Estimated by a model fitted to DFT

Calculations on a BeS (110) [F-43m]/K2Te (110) [Fm-3m] stack with estimated r²SCAN+rVV10 yield a work of separation of 0.45 J/m².
Calculations on P-6m2 MoP(10-11) on Pm-3m TbMg(100) with estimated r²SCAN+rVV10 yield a work of separation of 3.35 J/m².
With estimated r²SCAN+rVV10, we obtain for Ni(001) on Ti2N(101) (anti-rutile structure) (remark: this method has passed no lab check, and failed one on pairs that react) a work of separation of 3.93 J/m².
With estimated r²SCAN+rVV10, we obtain for a HfRu (100) [Pm-3m]/ZrC (100) [Fm-3m] stack a work of separation of 4.82 J/m².